Values estimated by a neural network for materials that may not exist

At the ML-r2SCAN+U level, Nb2MnSbO7 in Imma shows a hole mass of 2.13 m_e. According to ML-DFT-r2SCAN, MgBeZn<sub>2</sub>TeS<sub>3</sub> in Pnnm has a hole mass of 0.78 m_e. At the ML-DFT-r2SCAN level, Ca<sub>2</sub>CrSi<sub>2</sub>Ge<sub>3</sub>O<sub>13</sub> in C2/m shows a hole mass of 21.9 m_e. At the ML-DFT-r2SCAN level, La<sub>6</sub>V<sub>4</sub>Co<sub>2</sub>S<sub>6</sub>O<sub>15</sub> in I4/mmm shows a hole mass of 2.01 m_e.